Machine-learning estimates, not calculations

When the Li_i defect in the first coordination shell of Re on the Si sublattice in α-quartz SiO2 is calculated with ML-estimated HSE06, the complex binding energy, Re_Si(0) + Li_i(+1) → Re_Si–Li_i(+1) is 0.32 eV.
We ran ML-HSE06 on Sc replacing a Ga atom paired with W at a Ga site in β-Ga2O3 and found that its fixed-charge binding energy (q = +3) is 0.03 eV.
When Sr on Ga's site next to Ti on Ga's site in zinc-blende GaP is calculated with surrogate HSE06, the binding energy (positive if they attract) (Sr_Ga(-1) + Ti_Ga(+1) → Sr_Ga–Ti_Ga(0)) is 0.62 eV.
When substitutional manganese on the hafnium sublattice paired with manganese in place of one hafnium atom in HfZrO4 (space group Pc) (an ordered alloy) is calculated with ML-HSE06, the binding energy (positive if they attract) (between neutral defects) is 0.27 eV.